Estimated by a model fitted to DFT

| Compound | Case | Method | Remark | Ε(+1/0) − E_V [eV] |
|---|---|---|---|---|
| rock-salt MgO | Mn on Mg's site next to Na on Mg's site | estimated HSE06 | shallow levels aren't counted | 1.9 |